Neural-network predictions for possibly hypothetical materials.

## 6H-SiC(000-1) with a NbH2 overlayer
ML-r2SCAN results
interfacial energy σ: 1.2 J m⁻²

## ZnSe(001) with a ZrGe2 overlayer
ML-r2SCAN results
interfacial energy σ: -0.2 J m⁻²

## Ga2AsP(110) with a HfRh overlayer
ML-r2SCAN results
interfacial energy σ: 0.4 J m⁻²

## InAlAs2(001) with a Mg3La overlayer
ML-r2SCAN results
interfacial energy σ: -1.0 J m⁻²

## YIr on BeTe(110)
ML-r2SCAN results
interfacial energy σ: -0.4 J m⁻²

## Co on diamond(111)
ML-r2SCAN results
interfacial energy σ: 4.1 J m⁻²

## GaAs(100) with a CrSi overlayer
ML-r2SCAN results
interfacial energy σ: 1.9 J m⁻²

## AlN(000-1) with an AuZn overlayer
ML-r2SCAN results
interfacial energy σ: 1.5 J m⁻²